Surrogate-model predictions

{"compound": "alpha-Al2O3", "space_group": "R-3c", "system": "Li on Al's site next to Zn on Al's site", "method": "ML-predicted hybrid DFT (HSE06)", "remark": "shallow levels aren't counted", "Ec − ε(3-/2-) [eV]": 5.77}
{"compound": "monoclinic HfO2", "space_group": "P21/c", "system": "P on Hf's site next to interstitial F", "method": "ML-estimated hybrid DFT (HSE06)", "remark": "shallow levels aren't counted", "Ec − ε(4-/2-) [eV]": 0.38}
{"compound": "wurtzite ZnO", "space_group": "P63mc", "system": "Li on Zn's site next to interstitial F", "method": "surrogate hybrid DFT (HSE06)", "remark": "shallow levels aren't counted", "Ec − ε(2-/-) [eV]": 1}
{"compound": "ordered Hf₀.₅Zr₀.₅O₂", "space_group": "Pc", "system": "vacancy-Fe pair (Va(O)–Feᵢ), ordered alloy", "method": "ML-predicted hybrid DFT (HSE06)", "remark": "shallow levels aren't counted", "Ec − ε(2+/3+) [eV]": 2.78}
{"compound": "BN", "space_group": "F4̄3m", "system": "Mg-Fe pair (Mg(B)–Feᵢ)", "method": "estimated hybrid DFT (HSE06)", "remark": "shallow levels aren't counted", "Ec − ε(-/0) [eV]": 0.86}
{"compound": "monoclinic ZrO2", "space_group": "P21/c", "system": "F on O's site next to W on Zr's site", "method": "ML-estimated hybrid DFT (HSE06)", "remark": "shallow levels aren't counted", "Ec − ε(0/+) [eV]": 0.71}